ML estimates (not calculations).

ML-r²SCAN run on In3ZrCN3 (space group Pm), (10-5) surface finished: ionization potential (IP) = 4.62 eV
ML-r²SCAN run on orthorhombic Cs2GaBi(1 0 0) slab (space group Cmcm) finished: ionization potential (IP) = 1.74 eV
ML-r²SCAN run on YAgO2 (space group R-3m), (01-12) surface finished: ionization potential (IP) = 5.22 eV
ML-r2SCAN+rVV10 run on Ag2Be13Te14 (space group P2221), (170) surface finished: ionization potential (IP) = 5.15 eV
ML-r2SCAN+rVV10 run on monoclinic Na3Si2Pb4S8(0 0 1) slab (space group P2_1/c) finished: ionization potential (IP) = 4.51 eV
ML-r2SCAN+rVV10 run on cubic CdSe(1 0 0) slab (space group F-43m) finished: ionization potential (IP) = 5.74 eV
ML-r²SCAN run on cubic perovskite SrSiO3(1 0 0) slab finished: ionization potential (IP) = 4.70 eV
ML-r²SCAN run on monoclinic Al4GeN8(2 0 -1) slab (space group C2/m) finished: ionization potential (IP) = 6.23 eV
ML-r²SCAN run on monoclinic Na3Y6Al3O14(1 1 2) slab (space group Cm) finished: ionization potential (IP) = 3.38 eV
ML-r²SCAN run on tetragonal K2CdGeTe4(1 0 0) slab (space group I-42m) finished: ionization potential (IP) = 5.50 eV
ML-r²SCAN run on rhombohedral Ba3(AsO4)2(10-14) slab (space group R-3m) finished: ionization potential (IP) = 6.21 eV
ML-r2SCAN+rVV10 run on monoclinic C7H5BrO2(1 1 0) slab (space group P2_1/c) finished: ionization potential (IP) = 5.80 eV
ML-r²SCAN run on BaSr2Hf2Se7 (space group Cmc21), (100) surface finished: ionization potential (IP) = 5.03 eV
ML-r²SCAN run on rhombohedral Mg4Nb2MoO12(10-17) slab (space group R-3) finished: ionization potential (IP) = 7.20 eV
ML-r2SCAN+rVV10 run on tetragonal Rb2SeCl4(1 0 1) slab (space group I4/mmm) finished: ionization potential (IP) = 5.36 eV
ML-r²SCAN run on triclinic C16H11FO4(1 0 1) slab (space group P-1) finished: ionization potential (IP) = 5.87 eV
ML-r2SCAN+rVV10 run on GaSCl (space group P-3m1), (0001) surface finished: ionization potential (IP) = 7.73 eV
ML-r2SCAN+rVV10 run on cubic AsPoI(1 1 1) slab (space group F-43m) finished: ionization potential (IP) = 5.43 eV
ML-r²SCAN run on tetragonal SrO(1 0 1) slab (space group P-42m) finished: ionization potential (IP) = 3.38 eV
ML-r2SCAN+rVV10 run on Ba2PdH4 (space group P21/m), (10-2) surface finished: ionization potential (IP) = 2.99 eV
ML-r2SCAN+rVV10 run on orthorhombic AgBiO2(0 0 1) slab (space group Pnma) finished: ionization potential (IP) = 5.27 eV
ML-r²SCAN run on Li2SrGeSe4 (space group I-42m), (101) surface finished: ionization potential (IP) = 4.78 eV
ML-r2SCAN+rVV10 run on monoclinic C6H6OS4(1 1 -1) slab (space group Cc) finished: ionization potential (IP) = 5.35 eV
ML-r²SCAN run on orthorhombic OsTe2(1 0 1) slab (space group Pnnm) finished: ionization potential (IP) = 4.70 eV